Machine-learning estimates for real and hypothetical materials (not first-principles results):

V3Sn(110) (Pm-3n)/ZnGeP2(110) (I-42d) Schottky contact
functional: ML-r2SCAN+rVV10 with HSE06 band edges
remark: this method failed a lab check
electron injection barrier: 1.06 eV

interface of GaAs with Al0.125Ga0.875As0.125P0.875, coherently strained to (110)-oriented GaAs
functional: ML-HSE06 + spin-orbit coupling
remark: this method failed a lab check
Ev(GaAs) - Ev(Al0.125Ga0.875As0.125P0.875): 0.35 eV

MoSe3 (molybdenum triselenide) [P212121]
functional: ML-r2SCAN+rVV10
formation energy per atom: -0.50 eV atom⁻¹

amorphous SnO2–Al2O3 (68.4 mol% SnO2, 31.6 mol% Al2O3)
functional: ML-r2SCAN+rVV10
remark: a learned potential made the glass
Young modulus: 150 GPa